Q: What does ML-r2SCAN+U+rVV10 give for YAgGeCl<sub>6</sub> [P-31c, trigonal]?
A: The electron mass (in the ab plane) is 1.24 m_e.